Machine-learning estimates, not calculations

surrogate HSE06 gives a sulfur substitutional on oxygen complexed with an yttrium substitutional on hafnium (S_{O}–Y_{Hf}) in monoclinic hafnium(IV) oxide (remark: shallow levels aren't counted) a (1+/3+) level relative to the valence band maximum of 1.7 eV.

ML-estimated HSE06 predicts that a beryllium substitutional on zinc complexed with a vacancy on the indium sublattice (Be_{Zn}–V_{In}) in indium gallium zinc oxide (InGaZnO₄) [P2/m, no. 10] (ordered arrangement of the alloy atoms) (remark: shallow levels aren't counted) has a (0/1+) level relative to the valence band maximum of 0.7 eV.

surrogate HSE06 predicts that a selenium substitutional on oxygen complexed with a titanium substitutional on hafnium (Se_{O}–Ti_{Hf}) in hafnium zirconate (HfZrO₄) [Pc, no. 7] (ordered arrangement of the alloy atoms) (remark: shallow levels aren't counted) has a (1−/0) level relative to the valence band maximum of 3.84 eV.

ML-estimated HSE06 gives an arsenic substitutional on oxygen complexed with a phosphorus substitutional on oxygen (As_{O}–P_{O}) in quartz (silicon(IV) oxide) [P3₂21, no. 154] (remark: shallow levels aren't counted) a (2+/3+) level relative to the valence band maximum of 0.23 eV.

estimated HSE06 predicts that a sodium substitutional on gallium complexed with sodium at an interstitial site (Na_{Ga}–Naᵢ) in wurtzite gallium mononitride (remark: shallow levels aren't counted) has a (1−/0) level relative to the valence band maximum of 0.64 eV.

ML-estimated HSE06 predicts that interstitial H next to interstitial Ni in β-Ga2O3 [C2/m] (remark: shallow levels aren't counted) has a (1+/2+) level relative to the valence band maximum of 2.76 eV.

ML-predicted HSE06 predicts that Mg on Mo's site next to Sr on Mo's site in 2H-MoS2 [P63/mmc] (remark: shallow levels aren't counted) has a (3−/2−) level relative to the valence band maximum of 1.16 eV.

estimated HSE06 predicts that P on Zr's site next to interstitial Cu in monoclinic ZrO2 [P21/c] (remark: shallow levels aren't counted) has a (3+/4+) level relative to the valence band maximum of 0.55 eV.

ML-estimated HSE06 predicts that B on Si's site next to Zr on Si's site in β-Si3N4 [P63/m] (remark: shallow levels aren't counted) has a (3−/2−) level relative to the valence band maximum of 5.59 eV.

ML-estimated HSE06 predicts that a sodium substitutional on aluminum complexed with a silicon substitutional on aluminum (Na_{Al}–Si_{Al}) in θ-aluminum(III) oxide [C2/m, no. 12] (remark: shallow levels aren't counted) has a (1−/0) level relative to the valence band maximum of 1.14 eV.

surrogate HSE06 gives a cadmium substitutional on tungsten complexed with a vacancy on the sulfur sublattice (Cd_{W}–V_{S}) in tungstenite (tungsten(IV) sulfide) [P6₃/mmc, no. 194] (remark: shallow levels aren't counted) a (1−/0) level relative to the valence band maximum of 0.56 eV.

ML-estimated HSE06 gives a rhenium substitutional on gallium complexed with a tellurium substitutional on arsenic (Re_{Ga}–Te_{As}) in zinc blende gallium monoarsenide [F4̄3m, no. 216] (remark: shallow levels aren't counted) a (1+/2+) level relative to the valence band maximum of 0.18 eV.

surrogate HSE06 gives a substitutional silver dopant complexed with iron at an interstitial site (Ag_{Si}–Feᵢ) in elemental silicon-I (remark: shallow levels aren't counted) a (0/1+) level relative to the valence band maximum of 0.53 eV.

estimated HSE06 gives a nitrogen substitutional on arsenic complexed with carbon at an interstitial site (N_{As}–Cᵢ) in cubic aluminium arsenide (remark: shallow levels aren't counted) a (0/1+) level relative to the valence band maximum of 0.47 eV.

estimated HSE06 gives a tin substitutional on silicon complexed with hydrogen at an interstitial site (Sn_{Si}–Hᵢ) in β-carborundum (remark: shallow levels aren't counted) a (1−/1+) level relative to the valence band maximum of 1.78 eV.

ML-predicted HSE06 predicts that a nitrogen antisite on the oxygen site complexed with a titanium substitutional on silicon (N_{O}–Ti_{Si}) in disilicon dinitride oxide (Si₂N₂O) [Cmc2₁, no. 36] (remark: shallow levels aren't counted) has a (2−/1−) level relative to the valence band maximum of 5.59 eV.

surrogate HSE06 gives an indium substitutional on beryllium complexed with hydrogen at an interstitial site (In_{Be}–Hᵢ) in α-beryllium monoxide (remark: shallow levels aren't counted) a (2−/0) level relative to the valence band maximum of 8.3 eV.

ML-predicted HSE06 gives a vacancy on the selenium sublattice complexed with beryllium at an interstitial site (V_{Se}–Beᵢ) in 2H-tungsten(IV) selenide (remark: shallow levels aren't counted) a (1+/2+) level relative to the valence band maximum of 0.12 eV.

ML-predicted HSE06 gives chlorine at an interstitial site complexed with copper at an interstitial site (Clᵢ–Cuᵢ) in alpha-quartz germanium(IV) oxide (remark: shallow levels aren't counted) a (2+/3+) level relative to the valence band maximum of 0.43 eV.